In place of calculations or measurements, all entries below give a machine-learned model's estimate of what the named method would yield. Some random noise has been added.

The ML-estimated HSE06 functional places the trap binding energy (last interstitial only, all species neutral, positive if trapped) for a single Mo interstitial trapped by a monovacancy with two Zn substituted in its first shell in Ge (Fd-3m) at 2.3 eV.
Our ML-estimated r2SCAN estimate of the interfacial work of separation for the Ag(111)/Ti2N(101) (anti-rutile structure) junction incorporating 5.3 H atoms per square nanometre (remark: not checked against measurements) is 1.4 J/m².
The ML-estimated r2SCAN+rVV10 relaxed film-substrate work of separation for the Pt(111)/fluorite-type CeO2(111) interface with S at a dose of 1.0e15 cm^-2 (remark: this method failed a lab check: a work of adhesion's change between two substrates) is 0.3 J/m2.
The short answer is that the ML-estimated r2SCAN segregation energy (minimum dopant energy over interface sites minus its energy within the semiconductor) for Se substituting for Si at the interface of Nb3Rh on Si(001) (remark: an idealized interface) is -2.1 eV.
ML-estimated r2SCAN best-site segregation energy (interface minus semiconductor interior) for interstitial S at the boundary between Si(111) and a film of LaGe (remark: an idealized interface): -4.99 eV.
System: the Pb(111)-on-Zr-ended Zr2SnC(0001) (211 MAX structure) interface carrying 1.2e15 H atoms per square centimetre (remark: this method has passed no lab check, and failed one on pairs that react); functional: ML-estimated r2SCAN+rVV10; work of separation: about 0.7 J/m2.
Property: relaxed work of adhesion; system: an interface holding a sheet density of 9.8e14 F atoms per cm² between Ta(110) and MoSi2(001) (molybdenum disilicide structure) (remark: this method has passed no lab check, and failed one on pairs that react); ML-estimated r2SCAN+rVV10 value: 0.58 J/m².
Question: For the Au(001)/CrB-type VB(111) junction incorporating N at 1/3 monolayer coverage (remark: not checked against measurements), what is the film-substrate work of separation (including relaxation, with the impurity remaining on the surface where it is more stable) in ML-estimated r2SCAN? Answer: 1.67 J/m².
[ML-estimated HSE06] The pair stabilization energy (energy saved by combining two neutral defects into a neutral complex) for a single Ta interstitial adjacent to Pd substituting for Si in Si (Fd-3m) is 1.9 eV.
The ML-estimated HSE06 prediction for the defect-pair binding energy of vanadium on the Si sublattice with an extra Cu atom between lattice sites as its nearest neighbour in SiGe, ordered as zinc blende (the real alloy is random) (remark: all defects neutral) is about 1.1 eV.
The entry for P substituting for Ge placed at the Ti3Au-on-Ge(110) interface (remark: an idealized interface) records the ML-estimated r2SCAN bulk-to-interface segregation energy as about -1.8 eV.
The ML-estimated HSE06 trapping energy (energy released when the neutral cluster binds one more neutral interstitial) for the dopant-decorated vacancy BV in germanium after capturing the S interstitial is about 4.0 eV.
With the ML-estimated HSE06 functional, the attachment energy (one extra neutral interstitial joining a neutral cluster, positive if bound) for the defect in germanium made by adding the Mo interstitial to a dopant-vacancy complex of composition SiV works out to 3.69 eV.
